# ML estimates for possibly hypothetical materials (not simulated directly)

ML-r2SCANh predicts that ThSi3O8 (space group C2/m, no. 12) (remark: without LO-TO splitting) has a maximum zone-center phonon frequency (no LO-TO splitting) of 1130 cm⁻¹.